Machine-learning estimates, not calculations

* α-Al2O3, nearest-neighbor Co_i–Ag_Al pair: surrogate hybrid DFT (HSE06) E_b (energy released on pairing) for Ag_Al^{2-} + Co_i^{1-} -> (Ag_Al-Co_i)^{3-} 0.09 eV
* monoclinic ZrO2, nearest-neighbor Mn_i–Ga_Zr pair: ML-hybrid DFT (HSE06) (remark: shallow levels aren't counted) E(1-/2-) - E_VBM 4.73 eV
* alpha-quartz SiO2 (P3221), nearest-neighbor S_O–F_O pair: ML-hybrid DFT (HSE06) E_b (energy released on pairing) for E_F at midgap 0.59 eV
* monoclinic HfO2, nearest-neighbor H_i–Na_Hf pair: ML-estimated hybrid DFT (HSE06) (remark: shallow levels aren't counted) E_CBM - E(1+/0) 5.13 eV